Estimated by a model fitted to DFT

## o-HfO2 in Pca21, No. 29, Cd replacing Hf next to Si replacing Hf
ML-estimated HSE06 results
binding energy of the complex for Cd(Hf)′′ + Si(Hf)′ ⇌ (Cd(Hf)-Si(Hf))′′′ (> 0 is attractive): 0.17 eV